According to ML-r2SCAN, SrCaLu$_2$O$_8$ (#10) has a hole effective mass of 2.20 m₀. At the ML-r2SCAN+U and HSE06 level, DyHfZr$_2$Ti$_2$O$_7$ (#14) shows a static relative permittivity of 19.2. According to ML-r2SCAN, Ag$_2$Hf(BO$_3$)$_2$ (#12) has a compression modulus of 92 GPa. According to ML-r2SCAN+rVV10, ML BiOBr supported on Cu (100) has an energy per unit area to separate the interface into unrelaxed slabs of 0.50 J m-2. At the ML-r2SCAN level, LaCu6Ga4 (P-6m2) shows a compression modulus of 113 GPa. At the ML-r2SCAN+rVV10 level, glassy indium tin silicon oxide (Sn/(In+Sn+Si) = 0.22, Si/(In+Sn+Si) = 0.05) (remark: a learned potential made the glass) shows an E$_{form}$ of -1.84 eV/atom. According to ML-r2SCAN, RaSn(O$_2$)$_2$ (#5) (remark: without LO-TO splitting) has a highest phonon wavenumber at q = 0 (without LO–TO splitting) of 815 cm^-1. According to ML-r2SCAN, YIn$_2$Pb (#225) has a plasma frequency of 6.57 eV. At the ML-HSE06 with spin–orbit coupling level, the GaP/GaAs heterojunction, strained to GaAs (001) (remark: this method failed a lab check) shows an E$_c$(GaAs) - E$_c$(GaP) of -0.01 eV. According to ML-r2SCAN, Sn in Cu at 800 K has a free energy of grain boundary segregation of -0.60 eV. According to ML-r2SCAN+rVV10, glassy hafnium titanium yttrium oxide (Ti/(Hf+Ti+Y) = 0.34, Y/(Hf+Ti+Y) = 0.18) (remark: a learned potential made the glass) has an E$_{form}$ of -3.64 eV/atom. According to ML-r2SCAN+rVV10, SrGa$_2$Te$_2$S$_2$ (#227) (300 K) has an isotopically pure lattice thermal conductivity of 1.04 W m⁻¹ K⁻¹. According to ML-RPBE, the (112) facet of CuP$_2$ (copper diphosphide) (#81) has a RPBE adsorption energy of H of -0.40 eV. According to ML-r2SCAN+rVV10, a cubic ZrRu (110)/tetragonal Zr$_3$GeO$_8$ (103) stack (remark: this method failed a lab check) has an ideal work of separation of 2.85 J m-2. According to ML-r2SCAN, K$_3$Na$_7$TaAu$_3$O$_9$ (#12) has a compression modulus of 46.8 GPa. At the ML-r2SCAN+rVV10 with HSE06 band edges level, Sn(100) on SnO2-ended BaSnO3(001) (cubic perovskite structure) shows a φ$_{Bn}$ of -0.23 eV.